hexagonal TaPbS$_{2}$ (10$\bar{1}$0) surface (P$\bar{6}$m2, no. 187) | ML-DFT-r2SCAN | electron work function: 4.23 eV
cubic AlTi$_{3}$Ge (110) surface (Pm$\bar{3}$m, no. 221) | ML-DFT-r2SCAN | electron work function: 3.62 eV
YRh2Si2 (I4/mmm), (105) surface | ML-DFT-r2SCAN | electron work function: 3.84 eV
hexagonal V$_{2}$Te$_{3}$ (10$\bar{1}$2) surface (P6$_{3}$/mmc, no. 194) | ML-r2SCAN+rVV10 | electron work function: 4.84 eV